SnNb2O6 in C2/c, N on O's site, in the growth that favours it most by ML-r²SCAN with HSE06 band edges (remark: further charges may be stable) -> formation energy with the Fermi level at midgap 1.72 eV
tetragonal Al2SbAs in I-42d, C_As, in the growth that favours it most by ML-r²SCAN+rVV10 with HSE06 band edges (remark: further charges may be stable) -> formation energy with the Fermi level at midgap 1.00 eV
TiO2 in Pbcn, Al on Ti's site, in the growth that favours it most by ML-r²SCAN with HSE06 band edges (remark: further charges may be stable) -> formation energy with the Fermi level at midgap 0.42 eV
rhombohedral BiY3O6 in R-3, Al_Y by an ML model of the study of a defect (r²SCAN, against HSE06's band edges, with one trapped carrier's self-interaction removed) (remark: further charges may be stable) -> ΔE_f of the defect at midgap under optimal growth conditions for its formation 1.66 eV
triclinic Ge5Si11 in P1, Al_Ge, in the growth that favours it most by ML-r²SCAN with HSE06 band edges (remark: further charges may be stable) -> formation energy with the Fermi level at midgap 0.37 eV
orthorhombic NbCu3Se2S2 in Cmm2, Mn_Cu, in the growth that favours it most by ML-r²SCAN with HSE06 band edges (remark: further charges may be stable) -> formation energy with the Fermi level at midgap 0.76 eV
monoclinic Sn2SSe in Pm, Mg_i by an ML model of the study of a defect (r²SCAN+rVV10, against HSE06's band edges) (remark: further charges may be stable) -> ΔE_f of the defect at midgap under optimal growth conditions for its formation 2.17 eV
Sb2O3 in R-3, interstitial Ga by an ML model of the study of a defect (r²SCAN+rVV10, against HSE06's band edges) (remark: further charges may be stable) -> ΔE_f of the defect at midgap under optimal growth conditions for its formation 2.91 eV
rhombohedral Sn2TeI2 in R-3m, Cu_i by an ML model of the study of a defect (r²SCAN+rVV10, against HSE06's band edges) (remark: further charges may be stable) -> ΔE_f of the defect at midgap under optimal growth conditions for its formation 0.98 eV
cubic dicopper oxide in Pn-3m, H_i, in the growth that favours it most by ML-r²SCAN with HSE06 band edges (remark: further charges may be stable) -> formation energy with the Fermi level at midgap 1.65 eV
cubic Be3ZnSe4 in P-43m, Y_Zn, in the growth that favours it most by ML-r²SCAN with HSE06 band edges (remark: further charges may be stable) -> formation energy with the Fermi level at midgap 2.58 eV
tetragonal Be3CdSe4 in I-42m, Ge_Se by an ML model of the study of a defect (r²SCAN+rVV10, against HSE06's band edges, with one trapped carrier's self-interaction removed) (remark: further charges may be stable) -> ΔE_f of the defect at midgap under optimal growth conditions for its formation 2.39 eV
orthorhombic NbCa2GaN4 in Pmn2_1, Li_Ca, in the growth that favours it most by ML-r²SCAN with HSE06 band edges (remark: further charges may be stable) -> formation energy with the Fermi level at midgap 0.92 eV
orthorhombic CdMg3Si4Sb2As6 in Ccc2, Au_Cd by an ML model of the study of a defect (r²SCAN, against HSE06's band edges) (remark: further charges may be stable) -> ΔE_f of the defect at midgap under optimal growth conditions for its formation 0.79 eV
orthorhombic ZrGaCuS3 in Cmcm, Cu_Ga, in the growth that favours it most by ML-r²SCAN with HSE06 band edges (remark: further charges may be stable) -> formation energy with the Fermi level at midgap 0.29 eV
Ga4RaO7 in Pmn21, interstitial Ra, in the growth that favours it most by ML-r²SCAN with HSE06 band edges (remark: further charges may be stable) -> formation energy with the Fermi level at midgap 0.93 eV
triclinic caesium hydrogen monofluorophosphate in P-1, N_H, in the growth that favours it most by ML-r²SCAN with HSE06 band edges (remark: further charges may be stable) -> formation energy with the Fermi level at midgap 3.01 eV
orthorhombic SnZnMn2S4 in Pmn2_1, Zn_Mn, in the growth that favours it most by ML-r²SCAN with HSE06 band edges (remark: further charges may be stable) -> formation energy with the Fermi level at midgap 0.11 eV
ZnAl2Te4 in P-42m, interstitial Al, in the growth that favours it most by ML-r²SCAN with HSE06 band edges (remark: further charges may be stable) -> formation energy with the Fermi level at midgap 2.21 eV
CdInPSe in R3m, Au on In's site by an ML model of the study of a defect (r²SCAN+rVV10, against HSE06's band edges) (remark: further charges may be stable) -> ΔE_f of the defect at midgap under optimal growth conditions for its formation 2.38 eV
monoclinic Sr2KIO6 in P2_1/c, V_O, in the growth that favours it most by ML-r²SCAN with HSE06 band edges (remark: further charges may be stable) -> formation energy with the Fermi level at midgap 1.37 eV
monoclinic PdGeTeS2 in C2/m, V_S, in the growth that favours it most by ML-r²SCAN+rVV10 with HSE06 band edges (remark: further charges may be stable) -> formation energy with the Fermi level at midgap 1.28 eV
trigonal Cu2GeGaO4 in P-3m1, V_Cu, in the growth that favours it most by ML-r²SCAN with HSE06 band edges (remark: further charges may be stable) -> formation energy with the Fermi level at midgap 0.62 eV
tetragonal NbCu2AgTe4 in P-42m, Li_i by an ML model of the study of a defect (r²SCAN, against HSE06's band edges) (remark: further charges may be stable) -> ΔE_f of the defect at midgap under optimal growth conditions for its formation 0.70 eV